# Neural-network predictions for real and hypothetical materials

A neutral Ge vacancy in Ba2Ge (space group Pnma) (Ge-rich) was studied in ML-r²SCAN, where its formation enthalpy equals 2.35 eV.
A neutral Te vacancy (V$_\text{Te}$) in Pd$_{6}$Ag$_{3}$Te (space group C2/m) (tellurium-rich environment) was studied in ML-r²SCAN, where its formation enthalpy equals 2.27 eV.
A neutral Se vacancy in Ca4CeAsSe4 (space group I4/m) (Se-rich) was studied in ML-r²SCAN+rVV10, where its formation enthalpy equals 5.25 eV.
Within ML-r²SCAN+U, a neutral O vacancy (V$_\text{O}$) in orthorhombic gadolinium orthochromite (oxygen-rich environment) is found to have a formation enthalpy of 5.97 eV.